Within ML-r2SCAN+rVV10, Bi2CaBa2 (P-3m1, trigonal) (for T = 300 K) is found to have a lattice thermal conductivity in 100 nm grains of 0.81 W/(m K). Ag3In4Mg15Hf2 (P-1, triclinic) was studied in ML-r²SCAN, where its mean interband ε2 from 800 to 2500 nm equals 59.8.